Within ML-r2SCAN, Li3Y5Ga6Ni4Au6 (space group Pmmn) is found to have a bulk modulus of 98 GPa.
Within ML-r2SCAN, BiSI (space group Pnma) is found to have a bulk modulus of 15.1 GPa.
BaMg4Ag2 (space group P42/mnm, No. 136) was studied in ML-r2SCAN, where its bulk modulus equals 40.2 GPa.
In6Co3Ni5Ir (space group P2/m, No. 10) was studied in ML-r2SCAN, where its bulk modulus equals 138 GPa.
As6H12O2S2 (space group P21/c, No. 14) was studied in ML-r2SCAN+rVV10, where its bulk modulus equals 11.3 GPa.
Within ML-r2SCAN, Y2MgCu2 (space group P4/mbm, No. 127) is found to have a bulk modulus of 66 GPa.
Fe2TeBr2 (space group P4/m, No. 83) was studied in ML-r2SCAN+rVV10, where its bulk modulus equals 17.8 GPa.
Within ML-r2SCAN, SrRu2AlAs (space group I4mm, No. 107) is found to have a bulk modulus of 78 GPa.
Within ML-r2SCAN+U, RbFe(HAsO4)F2 (space group C2221) is found to have a bulk modulus of 54 GPa.
Within ML-r2SCAN, Sc6SbP5 (space group C2/m) is found to have a bulk modulus of 96 GPa.
Within ML-PBEsol, Sr3P2 (space group R-3) is found to have a bulk modulus of 35.1 GPa.
Within ML-r2SCAN+rVV10, Ag2CdBr4 (space group Cmmm) is found to have a bulk modulus of 30.4 GPa.
Within ML-r2SCAN, Mg6Ti3Cu2NiPd12 (space group Cm, No. 8) is found to have a bulk modulus of 136 GPa.
FeGa4Ni2CuB4 (space group Pm, No. 6) was studied in ML-r2SCAN, where its bulk modulus equals 161 GPa.
ordered Ba0.25Ca0.75B3AsC2 (space group C2, No. 5) was studied in ML-r2SCAN, where its bulk modulus equals 108 GPa.
La31Cr (space group Pm-3m, No. 221) was studied in ML-r2SCAN, where its bulk modulus equals 23.0 GPa.